{"formula": "Bi2SnSbP", "sg": "P21/m", "xc": "ML-r2SCAN+rVV10", "imaginary part of the interband dielectric function at 5 eV": 5.45}
{"formula": "tetragonal AlMn₂O₆", "sg": "P4₂/mnm, #136", "xc": "ML-r²SCAN", "imaginary part of the interband dielectric function at 5 eV": 5.87}